Li2Ca5Si4Te8 (P-3m1) by ML-r²SCAN+rVV10 -> K_0 36.7 GPa